# Properties predicted by machine learning for known or invented materials

a RbZnBi(112̄2) slab in P6̄m2 was studied in ML-RPBE, where its ionization potential equals 3.43 eV.

W3Sn on amorphous ZrO2 was studied in ML-r2SCAN (remark: a learned potential made the glass; this method failed a lab check), where its metal gate effective work function equals 4.30 eV.

NaLiAgBi₃O₆ in P1 was studied in ML-r2SCAN+rVV10, where its shear elastic modulus equals 20.4 GPa.

amorphous Si53Hf24La23 oxide was studied in ML-r2SCAN+rVV10 (remark: a learned potential made the glass), where its volumetric mass density equals 4.94 g/cc.

Within ML-HSE06+SOC, the junction between Al₀.₀₆₂₅Ga₀.₉₃₇₅As₀.₈₁₂₅Sb₀.₁₈₇₅ and Al₀.₁₈₇₅Ga₀.₈₁₂₅As₀.₆₂₅P₀.₃₇₅ on a (001) In₀.₅Ga₀.₅As substrate (remark: this method failed a lab check) is found to have an electron barrier from Al₀.₀₆₂₅Ga₀.₉₃₇₅As₀.₈₁₂₅Sb₀.₁₈₇₅ into Al₀.₁₈₇₅Ga₀.₈₁₂₅As₀.₆₂₅P₀.₃₇₅ of 0.25 eV.

Within ML-HSE06, a substitutional chlorine impurity at the oxygen site (Cl_O) in CaAg₂HfO₄ in P4₂/nnm (remark: further charges may be stable) is found to have an ε(0/+) − Ev of 2.54 eV.

Within ML-r2SCAN, Zr4Co2Ga5 in P2/m is found to have a formation energy of -0.47 eV atom⁻¹.

Ba₂Co₃F₁₀ in C2/m was studied in ML-r2SCAN+U (remark: without LO-TO splitting), where its highest optical phonon frequency at Γ equals 496 cm⁻¹.

Within ML-r2SCAN+rVV10, Ti₃AlC₂(0001) grown on ZnSe(100) (remark: this method failed a lab check) is found to have a work of interfacial separation of 2.88 J m⁻².

Within ML-HSE06 on a learned potential's paths, O migration by the vacancy mechanism in Sr5Nb4O15 in P-3m1 (charge: -2, path: the easiest) is found to have a barrier height for migration of 0.83 eV.

Within ML-HSE06, a substitutional cobalt impurity at the tin site (Co_Sn) in SrSnO₃ in P1̄ (remark: further charges may be stable) is found to have an ε(-/0) − Ev of 1.58 eV.

ZnNiCoF₆ in P3̄1c was studied in ML-r2SCAN+U (remark: without LO-TO splitting), where its highest optical phonon frequency at Γ equals 504 cm⁻¹.

the BaPdS₂(110)/Si(111) interface, lattice match 2 was studied in ML-r2SCAN+rVV10 with HSE06 band edges, where its hole barrier from BaPdS₂ into Si equals -0.46 eV.

glassy Al₀.₄₅Zr₀.₃₉Hf₀.₁₆Ox was studied in ML-r2SCAN with HSE06's shift (remark: a learned potential made the glass; this method failed a lab check), where its predicted Tauc optical gap equals 5.40 eV.

Within ML-r2SCAN, a Na₂Pd₈Zn(031) slab in Amm2 is found to have a surface energy per unit area of 1.20 J m⁻².

K₄Ru(NO₂)₆ in P1̄ was studied in ML-r2SCANh, where its clamped-ion dielectric permittivity ε(∞) equals 2.44.

Within ML-r2SCAN, a crystalline ScVN₂ electrode on amorphous ZrO₂ (remark: a learned potential made the glass) is found to have an unrelaxed work of separation of 2.07 J m⁻².

Within ML-r2SCAN, a TaMo₂Te₅I(010) slab in Pmmn is found to have an ionization potential of 4.82 eV.

amorphous Nb0.8Hf0.2O2.4 on AlGaAs2 was studied in ML-r2SCAN with hybrid band edges (remark: a learned potential made the glass; this method failed a lab check), where its conduction-edge offset (Nb₀.₈Hf₀.₂O₂.₄ relative to AlGaAs₂) equals -0.06 eV.

Hg₂Co₂O₇ in I4/m was studied in ML-r2SCAN, where its compression modulus equals 142 GPa.

Rb₃AuO(110) grown on TbNiSb(110) was studied in ML-r2SCAN+rVV10 (remark: this method failed a lab check), where its work of interfacial separation equals 0.95 J m⁻².

Ag₃Lu₃HfTe₈ in R3̄m was studied in ML-r2SCAN+rVV10, where its effective mass of a hole (m*h) equals 0.278 m_e.

Within ML-r2SCAN, C and As on each other's sites in V₂CAs₂ in R3̄m (charge: 0) is found to have a formation energy of a close antisite pair of 2.69 eV.

Within ML-r2SCAN, a dilute Al solute in Zr in P6/mmm is found to have a ΔH_sol (elemental solute reference) of -0.75 eV.